Formula; Space group; System; Theory; Remark; Result
TiAl3 on 6H-SiC(000-1); -; -; ML-DFT-r2SCAN; -; interface energy E_int 1.62 J/m²
Na2Zn2Al7P9; R3m; -; ML-r²SCAN+rVV10; -; formation energy -0.64 eV atom⁻¹
Ni2CoTe3; P21/m; -; ML-r²SCAN+rVV10; -; bulk modulus K 36.1 GPa
K3BAs2; C2/c; for T = 300 K; ML-r²SCAN+rVV10; -; isotopically pure κph 0.79 W/m·K
1L-antimonene contacted by Pb(110); -; -; ML-r²SCAN+rVV10 with HSE06 band edges; this method failed a lab check; Schottky barrier height for electrons 0.64 eV
amorphous C63H13Si13O11 at 1.885 g/cm³; -; -; ML-r²SCAN+rVV10; a learned potential made the glass; per-atom formation energy -0.12 eV atom⁻¹
β-Ga2O3(001) covered by Zr3Cu4Si2; -; -; ML-DFT-r2SCAN; -; interface energy E_int -1.72 J/m²
La; P63/mmc; dilute limit of Te doping; ML-DFT-r2SCAN; -; ΔH_sol (elemental solute reference) -2.41 eV
PbCrF6; P-1; -; ML-r²SCAN+U; -; modulus of elasticity in shear 21.7 GPa
amorphous SiTaAlON (23.4 at.% Si, 8.4 at.% Ta, 4.8 at.% Al, 39.9 at.% O and 23.4 at.% N); -; -; ML-DFT-HSE06; a learned potential made the glass; predicted band gap Eg including band-tail states 3.42 eV
TlHgPS4; P21/m; (011) surface; ML-DFT-r2SCAN; -; ionization energy 5.87 eV
Ca5Mg4Ga; P4/mmm; -; ML-DFT-r2SCAN; -; bulk modulus K 28.3 GPa